Estimated by a model fitted to DFT

| crystal | case | method | diffusion barrier [eV] |
|---|---|---|---|
| 4H-SiC | interstitial Fe atom with charge +1 | ML-r2SCAN | 2.23 |